Machine-learning estimates, not calculations

Formula  Space group  System  Method  Remark  Result
alpha-Al2O3  R-3c  Cl on O's site next to Sn on Al's site  estimated hybrid DFT (HSE06)  -  binding energy (positive if they attract) (Cl_O(+1) + Sn_Al(-1) → Cl_O–Sn_Al(0)) 0.99 eV
alpha-quartz GeO2  P3121  Ba on Ge's site next to F on O's site  ML-estimated hybrid DFT (HSE06)  shallow levels aren't counted  transition level below conduction band (+2/+1) 4.86 eV
bixbyite In2O3  -  Co(i) migration, 1+ charge state  ML-estimated DFT (r2SCAN)  -  migration barrier 0.85 eV
diamond cubic Si  No. 227  Cr–H defect pair (Cr(i)–H(Si))  ML-hybrid DFT (HSE06)  -  binding energy (positive if they attract) (between neutral defects) 2.55 eV
4H-SiC  -  vacancy–Te defect pair (V(Si)–Te(Si))  ML-hybrid DFT (HSE06)  shallow levels aren't counted  transition level above valence band (0/-1) 2.07 eV
wurtzite GaN  -  W–O defect pair (W(Ga)–O(N))  ML-hybrid DFT (HSE06)  -  binding energy (positive if they attract) (between neutral defects) 0.61 eV
monoclinic HfO2  No. 14  vacancy–As defect pair (V(O)–As(O))  ML-predicted hybrid DFT (HSE06)  -  binding energy (positive if they attract) (As_O(+1) + v_O(+2) → As_O–v_O(+3)) 1.05 eV
zinc-blende GaAs  -  Si–Fe defect pair (Si(Ga)–Fe(Ga))  estimated hybrid DFT (HSE06)  -  binding energy (positive if they attract) (Fermi level at the valence band's top) 0.05 eV